Estimates for ideal, clean interfaces

Crystal & Functional & Work per unit area to separate the interface into two free surfaces [J/m²] \\
\hline
MgCu$_2$(100) on top of Nb$_3$Ge(110) & surrogate r²SCAN+rVV10 & 3.5 \\